# Surrogate-model predictions (not simulated directly)

When Cs₂TiAs₂ (space group Immm, orthorhombic) is calculated with ML-r2SCAN+rVV10 shifted to the HSE06 gap, the predicted onset–gap separation (E_onset − E_gap) is 0.109 eV.
When Zn₅In₂Te₈ (space group I4̄m2, tetragonal) is calculated with ML-r2SCAN+rVV10 shifted to the HSE06 gap, the predicted onset–gap separation (E_onset − E_gap) is 0.086 eV.
We ran ML-r2SCAN shifted to the HSE06 gap on La₂Ta₂O₇Cl₂ (space group C2/m, monoclinic) and found that its predicted onset–gap separation (E_onset − E_gap) is 0.265 eV.
We ran ML-r2SCAN shifted to the HSE06 gap + SOC on Bi₃TlSe₆ (space group Cmc2₁, orthorhombic) and found that its predicted onset–gap separation (E_onset − E_gap) is 0.134 eV.
We ran ML-r2SCAN shifted to the HSE06 gap + SOC on cubic K₂Sn₂O₃ and found that its predicted onset–gap separation (E_onset − E_gap) is 0.067 eV.
When LaDyIn2O6 (space group Pmn21) is calculated with ML-r2SCAN+rVV10 shifted to the HSE06 gap (remark: 4f levels left out), the predicted onset–gap separation (E_onset − E_gap) is 0.385 eV.
We ran ML-r2SCAN shifted to the HSE06 gap on Y₄Ge₂O₇S₃ (space group I4₁/amd, tetragonal) and found that its predicted onset–gap separation (E_onset − E_gap) is 0.370 eV.
When Ba₃Mg₃TaAlO₁₀ (space group P2₁/m, monoclinic) is calculated with ML-r2SCAN shifted to the HSE06 gap, the predicted onset–gap separation (E_onset − E_gap) is 0.478 eV.
When MgSbO₂Br (space group P2₁/m, monoclinic) is calculated with ML-r2SCAN+rVV10 shifted to the HSE06 gap, the predicted onset–gap separation (E_onset − E_gap) is 0.506 eV.
We ran ML-r2SCAN shifted to the HSE06 gap on CsPaPuO6 (space group C2/m) and found that its predicted onset–gap separation (E_onset − E_gap) is 0.137 eV.
We ran ML-r2SCAN shifted to the HSE06 gap on BiZnPO (space group R3̄m, rhombohedral) and found that its predicted onset–gap separation (E_onset − E_gap) is 0.655 eV.
When PH25C30BrO9 (space group P1) is calculated with ML-r2SCAN+rVV10 shifted to the HSE06 gap, the predicted onset–gap separation (E_onset − E_gap) is 0.067 eV.